Estimated by a model fitted to DFT

## silicon, Pt on the Si site beside a Ca atom occupying a Si site
ML-HSE06 results
binding energy (positive if they attract) (Fermi level at the valence band's top): 1.39 eV

## HfO2 (Pca21), bismuth migration by the interstitial mechanism, polar orthorhombic, charge +3
estimated r2SCAN results
long-range migration barrier: 2.07 eV

## cubic CaF2, Li_Ca substitutional defect paired with an extra H atom between lattice sites at nearest-neighbour distance
ML-HSE06 results
binding energy (positive if they attract) (Li_Ca(-1) + H_i(-1) → Li_Ca–H_i(-2)): -0.3 eV

## 4H-SiC (P63mc), I_Si-Mg_Si complex
ML-predicted HSE06 results
remark: shallow levels aren't counted
position of the -1/-2 level above the VBM: 3.11 eV

## β-Ga2O3, tin replacing a gallium atom next to a C_i interstitial
estimated HSE06 results
fixed-charge binding energy (q = +2): -0.55 eV

## monoclinic ZrO2, single Al atom replacing Zr directly beside Te at a site normally held by O
ML-estimated HSE06 results
binding energy of the complex formed via Al_Zr(-1) + Te_O(+4) → Al_Zr–Te_O(+3): 3.31 eV

## orthorhombic Si2N2O, nearest-neighbor pair of a Be atom at an interstitial site and a F atom occupying an O site
ML-predicted HSE06 results
binding energy (positive if they attract) (Fermi level at the valence band's top): -1.43 eV

## MgO (Fm-3m), Ba atom occupying a Mg site next to Na substituting for Mg
surrogate HSE06 results
remark: shallow levels aren't counted
transition level above valence band (0/-1): 1.06 eV

## zinc-blende GaP, +2 state of Se_P + V_P complex
surrogate r2SCAN results
migration barrier: 2.73 eV

## wurtzite GaN, Na atom occupying a Ga site beside Ag substituting for Ga
surrogate HSE06 results
remark: shallow levels aren't counted
+1/0 ionization level above the VBM: 0.02 eV

## SiGe, ordered as zinc blende (the real alloy is random), single Se atom replacing Ge and a single Si vacancy on neighbouring sites
surrogate HSE06 results
remark: shallow levels aren't counted
transition level above valence band (+1/0): 0.21 eV

## Al2O3, interstitially diffusing Cr in the +1 charge state, θ-phase
estimated HSE06 results
migration enthalpy: 0.4 eV

## wurtzite ZnO, B atom occupying a Zn site paired with Fe on the Zn site
ML-predicted HSE06 results
binding energy at E_F = mid-gap: -0.29 eV

## quartz-type GeO2, 1NN complex of Al occupying one Ge site with interstitial Li
surrogate HSE06 results
remark: shallow levels aren't counted
transition level for +1/0 relative to the VBM: 0.69 eV

## Cu2O, N interstitial in charge state -1, cuprite
surrogate r2SCAN results
diffusion barrier: 0.95 eV

## hafnon, HfSiO4, extra N atom between lattice sites with the Ti-on-Si substitution as its nearest neighbour
ML-predicted HSE06 results
remark: shallow levels aren't counted
ε(0/-1) − E_V: 3 eV

## crystalline InGaZnO4, with Ga and Zn ordered in rows, Sn on the Zn sublattice in the first coordination shell of Al occupying one Zn site
estimated HSE06 results
remark: shallow levels aren't counted
+3/+2 thermodynamic level (from VBM): 2.73 eV

## In0.5Ga0.5As, with In and Ga in alternate (001) planes (the real alloy is mostly random), substitutional copper on the gallium sublattice beside aluminum in place of one gallium atom
ML-predicted HSE06 results
binding energy (positive if they attract) (between neutral defects): -0.02 eV

## bulk hexagonal BN, Ti substituting for B paired with a Zr_B substitution
ML-predicted HSE06 results
binding energy (positive if they attract) (Fermi level at the conduction band's bottom): 0.75 eV

## 2H-MoS2 (P63/mmc), Si on Mo's site next to interstitial Cl
estimated HSE06 results
charge-neutral pair binding energy: 1.8 eV

## BAs (F-43m), mobile interstitial N in the +3 charge state, zinc-blende
ML-estimated HSE06 results
long-range migration barrier: 1.64 eV

## SnO2 (P42/mnm), beryllium hopping via vacancies, rutile, on Sn's site, paired with a vacancy of Sn, charge -6
ML-estimated HSE06 results
diffusion barrier: 1.75 eV

## C, Mo on the C site paired with a C vacancy in charge state +1, diamond-cubic
ML-r2SCAN results
rate-limiting migration barrier: 8.53 eV

## alpha-quartz SiO2 (P3221), Ag occupying one Si site in the first coordination shell of one Al atom in place of a host Si atom
ML-estimated HSE06 results
binding energy with pair and constituents neutral: 1.29 eV

## wurtzite AlN, first-neighbour pair formed by the Mo-on-Al substitution and the Mg-on-Al substitution
ML-HSE06 results
remark: shallow levels aren't counted
ε(0/-1) above the valence band maximum: 3.87 eV

## bixbyite In2O3 (Ia-3), Si substituting for In with In on the O sublattice as its nearest neighbour
ML-estimated HSE06 results
remark: shallow levels aren't counted
transition level above valence band (+2/0): 1.97 eV

## zinc-blende ZnS, C on the Zn sublattice directly beside substitutional Sc on the Zn site
ML-HSE06 results
remark: shallow levels aren't counted
+3/+1 charge-state transition energy above the VBM: 1.13 eV

## wurtzite BeO, nearest-neighbor pair of substitutional nitrogen on the oxygen sublattice and magnesium at a beryllium site
estimated HSE06 results
binding energy (positive if they attract) (Mg_Be(-2) + N_O(-1) → Mg_Be–N_O(-3)): -1.03 eV

## germanium, Zn_Ge-V_Ge complex
ML-estimated HSE06 results
energy released by the reaction Zn_Ge(-2) + v_Ge(0) + h⁺ → Zn_Ge–v_Ge(-1): 1.28 eV

## CdTe (F-43m), interstitial Cu atom [+2], zinc-blende
ML-estimated r2SCAN results
migration enthalpy: 0.43 eV